Task: estimate the ML-r2SCAN+rVV10 result for bilayer Sr2FeO3Cl (remark: this method failed a lab check).
Answer: work of separation 0.349 J/m²

Q: What does an ML model of a dielectric-dependent hybrid+SOC give for the β-Al₀.₇₅In₀.₅Ga₀.₇₅O₃/β-AlInₓGa₁₋ₓO₃ (x = 0.5) heterojunction, pseudomorphic on β-Al₀.₇₅Ga₁.₂₅O₃(010) (remark: this method failed a lab check)?
A: The electron barrier from the first layer into the second is 0.08 eV.

Q: What does ML-DFT-r2SCAN give for the (0001) surface of Mn2In2CoH6Pb2 [P31m]?
A: The surface energy is 0.22 J/m2.

Q: What does ML-DFT-r2SCAN give for N dissolved in Co (hcp) at 600 K?
A: The free energy of segregation to grain boundaries is -0.52 eV.

Task: estimate the ML-r2SCAN+rVV10 with HSE06 band edges result for Pbca HfO₂(010) deposited on P-4m2 Si₃Ge(210) [diamond structure (310)].
Answer: valence offset (film less substrate) -4.59 eV

Q: What does ML-DFT-r2SCAN give for Pd₃PtSi₂ [P4mm]?
A: The estimated band gap is 0.00 eV.

Task: estimate the ML-DFT-r2SCAN result for Pd₂AuSn(0 0 1) surface [P4/mmm].
Answer: adsorption energy of F by r2SCAN 0.12 eV

Task: estimate the ML-DFT-r2SCAN result for aluminum(1 1 0) surface [Pm-3n].
Answer: work function 4.13 eV

Q: What does ML-r2SCAN+rVV10 give for MgAuF5 [C2/c]?
A: The hole mass is 4.4 m_e.

Q: What does ML-r2SCAN+rVV10 give for melt-quenched amorphous 93.6ZnO·3.2P₂O₅·3.2B₂O₃ (remark: a learned potential made the glass)?
A: The formation energy is -1.72 eV/atom.

Task: estimate the ML-r2SCAN+rVV10 result for PrCoSb₂ [Cmcm].
Answer: plasma frequency 3.03 eV

Q: What does ML-r2SCAN+rVV10 give for the TiTe₂/1L-h-BN contact?
A: The unrelaxed work of separation is 0.25 J/m².